{"formula": "CaPt4P12", "sg": "Im-3", "xc": "ML-DFT (r2SCAN)", "C_abs/V of a small sphere in water (700–1350 nm) [μm²/μm³]": 7.67}
{"formula": "orthorhombic PdNiTi₂", "sg": "Cmmm, #65", "xc": "ML-DFT (r2SCAN)", "C_abs/V of a small sphere in water (700–1350 nm) [μm²/μm³]": 5.25}
{"formula": "monoclinic Al₇ZnPt₄Au", "sg": "C2/m, #12", "xc": "ML-DFT (r2SCAN)", "C_abs/V of a small sphere in water (700–1350 nm) [μm²/μm³]": 4.59}
{"formula": "Nb2CLi2", "sg": "I-4m2", "xc": "ML-r²SCAN+rVV10", "C_abs/V of a small sphere in water (700–1350 nm) [μm²/μm³]": 5.67}
{"formula": "orthorhombic Y₃RhPt₂GaIn₂", "sg": "Amm2, #38", "xc": "ML-DFT (r2SCAN)", "C_abs/V of a small sphere in water (700–1350 nm) [μm²/μm³]": 7.53}
{"formula": "tetragonal Pt₉Al₂Sn", "sg": "P4/mmm, #123", "xc": "ML-DFT (r2SCAN)", "C_abs/V of a small sphere in water (700–1350 nm) [μm²/μm³]": 2.51}
{"formula": "rhombohedral Ir₆Ga", "sg": "R3̄m, #166", "xc": "ML-DFT (r2SCAN)", "C_abs/V of a small sphere in water (700–1350 nm) [μm²/μm³]": 2.45}
{"formula": "tetragonal ZrTi₂Pt₉", "sg": "P4/mmm, #123", "xc": "ML-DFT (r2SCAN)", "C_abs/V of a small sphere in water (700–1350 nm) [μm²/μm³]": 2.03}
{"formula": "cubic Ti₂MnCo", "sg": "Fm3̄m, #225", "xc": "ML-DFT (r2SCAN)", "C_abs/V of a small sphere in water (700–1350 nm) [μm²/μm³]": 3.50}
{"formula": "K2Cu2VTe4", "sg": "P-1", "xc": "ML-r²SCAN+rVV10", "C_abs/V of a small sphere in water (700–1350 nm) [μm²/μm³]": 4.89}
{"formula": "orthorhombic ZnSi₁₂Au₇", "sg": "Pmma, #51", "xc": "ML-DFT (r2SCAN)", "C_abs/V of a small sphere in water (700–1350 nm) [μm²/μm³]": 4.76}
{"formula": "trigonal Ba₂NpS₃", "sg": "P3̄m1, #164", "xc": "ML-r²SCAN+rVV10", "C_abs/V of a small sphere in water (700–1350 nm) [μm²/μm³]": 18.6}
{"formula": "tetragonal Ta₂Ni₄Ir₃Se", "sg": "I4̄m2, #119", "xc": "ML-r²SCAN+rVV10", "C_abs/V of a small sphere in water (700–1350 nm) [μm²/μm³]": 3.80}
{"formula": "trigonal Zr₃Ir₂Ga₉", "sg": "P3̄, #147", "xc": "ML-DFT (r2SCAN)", "C_abs/V of a small sphere in water (700–1350 nm) [μm²/μm³]": 3.85}
{"formula": "tetragonal HoCoGa₅", "sg": "P4/mmm, #123", "xc": "ML-DFT (r2SCAN)", "C_abs/V of a small sphere in water (700–1350 nm) [μm²/μm³]": 5.14}
{"formula": "hexagonal Sc₂Zn₉Cu₂Ni₉Ag₂", "sg": "P6/mmm, #191", "xc": "ML-DFT (r2SCAN)", "C_abs/V of a small sphere in water (700–1350 nm) [μm²/μm³]": 4.58}
{"formula": "orthorhombic Mg₇Zn₄In₄₄Au", "sg": "Fmmm, #69", "xc": "ML-DFT (r2SCAN)", "C_abs/V of a small sphere in water (700–1350 nm) [μm²/μm³]": 1.05}
{"formula": "tetragonal Mg₅Zr₁₅Nb₁₆Mo₄", "sg": "P4/mmm, #123", "xc": "ML-DFT (r2SCAN)", "C_abs/V of a small sphere in water (700–1350 nm) [μm²/μm³]": 4.00}
{"formula": "tetragonal Au₃Cr₄Ga", "sg": "P4/mmm, #123", "xc": "ML-DFT (r2SCAN)", "C_abs/V of a small sphere in water (700–1350 nm) [μm²/μm³]": 5.45}
{"formula": "orthorhombic HfSc₂NiOs₂Al₃", "sg": "Amm2, #38", "xc": "ML-DFT (r2SCAN)", "C_abs/V of a small sphere in water (700–1350 nm) [μm²/μm³]": 4.85}
{"formula": "Ba6Zr4Ta2Co6Ni5", "sg": "P2/m", "xc": "ML-DFT (r2SCAN)", "C_abs/V of a small sphere in water (700–1350 nm) [μm²/μm³]": 5.08}
{"formula": "tetragonal europium(III) oxybromide", "sg": "P4/nmm, #129", "xc": "ML-DFT (r2SCAN)", "C_abs/V of a small sphere in water (700–1350 nm) [μm²/μm³]": 4.76}
{"formula": "orthorhombic V₂ZnSi₉Rh₄", "sg": "Cmmm, #65", "xc": "ML-DFT (r2SCAN)", "C_abs/V of a small sphere in water (700–1350 nm) [μm²/μm³]": 4.63}
{"formula": "cubic YPdIr₂", "sg": "Fm3̄m, #225", "xc": "ML-DFT (r2SCAN)", "C_abs/V of a small sphere in water (700–1350 nm) [μm²/μm³]": 3.22}
{"formula": "monoclinic Pd₂GeSe₆", "sg": "C2/m, #12", "xc": "ML-r²SCAN+rVV10", "C_abs/V of a small sphere in water (700–1350 nm) [μm²/μm³]": 3.18}
{"formula": "YMn2Si2C", "sg": "P4/mmm", "xc": "ML-DFT (r2SCAN)", "C_abs/V of a small sphere in water (700–1350 nm) [μm²/μm³]": 5.56}
{"formula": "tetragonal TiMn₄Mg₃", "sg": "P4/mmm, #123", "xc": "ML-DFT (r2SCAN)", "C_abs/V of a small sphere in water (700–1350 nm) [μm²/μm³]": 5.38}
{"formula": "orthorhombic BaAu₃Sn₃", "sg": "Pmmn, #59", "xc": "ML-DFT (r2SCAN)", "C_abs/V of a small sphere in water (700–1350 nm) [μm²/μm³]": 4.17}
{"formula": "orthorhombic Ca₂Cu₄NiSb₈", "sg": "Cmmm, #65", "xc": "ML-DFT (r2SCAN)", "C_abs/V of a small sphere in water (700–1350 nm) [μm²/μm³]": 4.29}
{"formula": "tetragonal Sr₂CoCuN", "sg": "P4/mbm, #127", "xc": "ML-DFT (r2SCAN)", "C_abs/V of a small sphere in water (700–1350 nm) [μm²/μm³]": 9.6}
{"formula": "rhombohedral V₂LuO", "sg": "R3̄m, #166", "xc": "ML-DFT (r2SCAN)", "C_abs/V of a small sphere in water (700–1350 nm) [μm²/μm³]": 4.64}
{"formula": "orthorhombic Nb₃Co₃Ir₄Rh₂", "sg": "Pmc2₁, #26", "xc": "ML-DFT (r2SCAN)", "C_abs/V of a small sphere in water (700–1350 nm) [μm²/μm³]": 2.79}